Estimates for ideal, clean interfaces

1. CuPd(110)/Ti5Si3(10−10): surrogate r2SCAN+rVV10 (remark: this method has passed no lab check, and failed one on pairs that react) work of separation 4.39 J/m²
2. Pm-3n Nb3Te(111) on P2/c GdTaO4(001): surrogate r2SCAN+rVV10 (remark: this method failed a lab check: work of separation) work of separation 1.88 J/m²
3. cubic V3Sb(110) covered by Chevrel-phase Mo3Te4(01-12): surrogate r2SCAN+rVV10 work of separation 3.46 J/m²
4. orthorhombic HfSi2(010) covered by cubic HfB12(100): surrogate r2SCAN+rVV10 work of separation 4.42 J/m²
5. orthorhombic PtSi(100) covered by face-centered cubic Pb(111): surrogate r2SCAN+rVV10 work of separation 1.91 J/m²
6. C54 RuAl2(001) covered by bct In(110): surrogate r2SCAN+rVV10 (remark: this method failed a lab check: work of separation) work of separation 1.93 J/m²
7. P63/mmc Co(10-10) on Pnnm OsP2(010): surrogate r2SCAN+rVV10 (remark: this method failed a lab check: work of separation) work of separation 3.37 J/m²
8. trigonal MgBr2(0001) covered by orthorhombic YF3(101): surrogate r2SCAN+rVV10 work of separation 0.18 J/m²
9. orthorhombic ScGe(111) covered by cubic ZrC(100): surrogate r2SCAN+rVV10 work of separation 1.9 J/m²
10. hexagonal WB2(0001) covered by L12 NbRh3(111): surrogate r2SCAN+rVV10 work of separation 5.54 J/m²
11. cubic Ir(111) covered by monoclinic NbAs2(001): surrogate r2SCAN+rVV10 work of separation 4.29 J/m²
12. Pd(111)/HfN(001): surrogate r2SCAN+rVV10 (remark: this method has passed no lab check, and failed one on pairs that react) work of separation 4.24 J/m²
13. rutile-type RuO2(101) covered by trigonal Ta2C(0001): surrogate r2SCAN+rVV10 work of separation 5.22 J/m²
14. cubic YH2(111) covered by cubic ErSb(100): surrogate r2SCAN+rVV10 work of separation 1.35 J/m²
15. tetragonal Sn(110) covered by hexagonal VB2(10-11): surrogate r2SCAN+rVV10 work of separation 1.55 J/m²
16. orthorhombic ZrPtGe(101) covered by hexagonal WN(10-10): surrogate r2SCAN+rVV10 work of separation 2.03 J/m²
17. Fm-3m HfC(100) on Pm-3m YbPd(110): surrogate r2SCAN+rVV10 work of separation 1.98 J/m²
18. hexagonal Nb2AlC(10-10) covered by hexagonal WC(10-10): surrogate r2SCAN+rVV10 work of separation 3.05 J/m²
19. hexagonal SrAgP(10-14) covered by tetragonal LaOF(001): surrogate r2SCAN+rVV10 work of separation 1.25 J/m²
20. L12-ordered CuAu3(110) covered by hexagonal YB2(10-11): surrogate r2SCAN+rVV10 work of separation 2.86 J/m²
21. I4/mcm CuAl2(110) on Im-3m Cs(111): surrogate r2SCAN+rVV10 work of separation 0.88 J/m²
22. CuAu(101)/Sr-ended SrMoO3(001): surrogate r2SCAN+rVV10 (remark: this method has passed no lab check, and failed one on pairs that react) work of separation 1.35 J/m²
23. cubic PbF2(110) covered by monoclinic HfZrO4(001) [ferroelectric hafnia (100)]: surrogate r2SCAN+rVV10 work of separation 0.78 J/m²
24. P63mc CdSe(10-10) on P3121 BiPO4(10-10): surrogate r2SCAN+rVV10 work of separation 0.39 J/m²
25. Fm-3m ThN(111) on Fm-3m Au(100): surrogate r2SCAN+rVV10 work of separation 3.69 J/m²
26. antifluorite Na2O(110) covered by cubic Ca(110): surrogate r2SCAN+rVV10 (remark: this method failed a lab check: work of separation) work of separation 1.51 J/m²
27. tetragonal CsAgO(110) covered by cubic ZrO2(111): surrogate r2SCAN+rVV10 work of separation 0.43 J/m²
28. P4/mmm CuAu(001) on Cmce KO(110): surrogate r2SCAN+rVV10 (remark: this method failed a lab check: work of separation) work of separation 1.03 J/m²
29. hexagonal BN(0001) covered by chalcopyrite CuBS2(103): surrogate r2SCAN+rVV10 work of separation 0.31 J/m²
30. Ta(110)/Ti-ended Ti3SiC2(0001): surrogate r2SCAN+rVV10 (remark: this method has passed no lab check, and failed one on pairs that react) work of separation 4.7 J/m²
31. tetragonal CaHCl(001) covered by cubic TaC(100): surrogate r2SCAN+rVV10 (remark: this method failed a lab check: work of separation) work of separation 0.41 J/m²
32. P63/mmc NbSe2(0001) on Fd-3m YNi2(100): surrogate r2SCAN+rVV10 work of separation 2.18 J/m²